Estimates, from a fitted model

We study Au₄Ti₃, whose ML-estimated ΔH_f is -0.48 eV/atom.